| Crystal | Space group | Theory | Ideal solar cell efficiency for a 0.5 μm thick absorber with direct absorption only [%] |
|---|---|---|---|
| PbBiF7 | P1 | ML-r²SCAN shifted to the HSE06 gap + SOC | 1.6 |
| tetragonal Ca2HI2F | P-4m2, no. 115 | ML-r²SCAN+rVV10 shifted to the HSE06 gap | 0.0 |
| hexagonal BaPbOS | P63mc, no. 186 | ML-r²SCAN shifted to the HSE06 gap | 5.7 |
| monoclinic K2VPu3O12 | C2/m, no. 12 | ML-r²SCAN shifted to the HSE06 gap | 18.7 |
| triclinic MgCrSi(PO4)2(OLi)2 | P-1, no. 2 | ML-r²SCAN+U shifted to the HSE06 gap | 0.1 |
| AgGaI3Br | P1 | ML-r²SCAN+rVV10 shifted to the HSE06 gap | 1.0 |
| monoclinic Ca2GaNbO6 | P21/c, no. 14 | ML-r²SCAN shifted to the HSE06 gap | 0.0 |
| orthorhombic IrAsO | Pca21, no. 29 | ML-r²SCAN shifted to the HSE06 gap | 6.3 |
| NpBeF4 | P21/c | ML-r²SCAN shifted to the HSE06 gap | 6.6 |
| triclinic Rb2ScPu3O12 | P1, no. 1 | ML-r²SCAN shifted to the HSE06 gap | 13.8 |
| orthorhombic Cs4AuCl3 | Cmmm, no. 65 | ML-r²SCAN+rVV10 shifted to the HSE06 gap | 0.0 |
| Mg4SbPBr2 | P2/m | ML-r²SCAN+rVV10 shifted to the HSE06 gap | 12.4 |
| monoclinic Na3Ce2AcSe6 | C2/m, no. 12 | ML-r²SCAN+rVV10 shifted to the HSE06 gap | 1.6 |
| Lu(TeO3)Br | Pnma | ML-r²SCAN shifted to the HSE06 gap | 0.0 |
| CaHf4O8 | Cc | ML-r²SCAN+U shifted to the HSE06 gap | 20.0 |
| rhombohedral HfTaCoNiSi2 | R3m, no. 160 | ML-r²SCAN shifted to the HSE06 gap | 17.5 |
| triclinic FrTb2Br7 | P-1, no. 2 | ML-r²SCAN+rVV10 shifted to the HSE06 gap | 0.0 |
| monoclinic PbB2O4 | P21/c, no. 14 | ML-r²SCAN shifted to the HSE06 gap | 0.0 |
| orthorhombic CrBiTe3 | Pnma, no. 62 | ML-r²SCAN+rVV10 shifted to the HSE06 gap | 17.9 |
| rhombohedral Au2B2Se3Br | R3m, no. 160 | ML-r²SCAN shifted to the HSE06 gap | 17.1 |
| monoclinic RbHoCaF6 | P21/m, no. 11 | ML-r²SCAN shifted to the HSE06 gap | 0.0 |
| hexagonal Dy2Tm3H15O15 | P63/m, no. 176 | ML-r²SCAN shifted to the HSE06 gap | 0.0 |
| monoclinic Zn2V4O9 | Cc, no. 9 | ML-r²SCAN+U shifted to the HSE06 gap | 25.9 |
| AgHfF5 | Immm | ML-r²SCAN shifted to the HSE06 gap | 0.0 |
| tetragonal Ba3Sc2O5Te | P4/mmm, no. 123 | ML-r²SCAN shifted to the HSE06 gap | 2.7 |
| monoclinic Rb2Cd2Po2S | C2/m, no. 12 | ML-r²SCAN shifted to the HSE06 gap + SOC | 28.9 |
| tetragonal Cs2TlICl2 | I4/mmm, no. 139 | ML-r²SCAN shifted to the HSE06 gap + SOC | 2.4 |
| monoclinic LiGaTeS | Cc, no. 9 | ML-r²SCAN+rVV10 shifted to the HSE06 gap | 3.2 |
| monoclinic Sr2Bi2S5 | C2/m, no. 12 | ML-r²SCAN shifted to the HSE06 gap + SOC | 28.0 |
| triclinic In3Si2Sb3Te3Se3 | P-1, no. 2 | ML-r²SCAN shifted to the HSE06 gap | 22.0 |
| monoclinic K3Ce2AcSe6 | C2/m, no. 12 | ML-r²SCAN+rVV10 shifted to the HSE06 gap | 1.1 |
| orthorhombic Ba2PtSe3 | Pnma, no. 62 | ML-r²SCAN+rVV10 shifted to the HSE06 gap | 25.7 |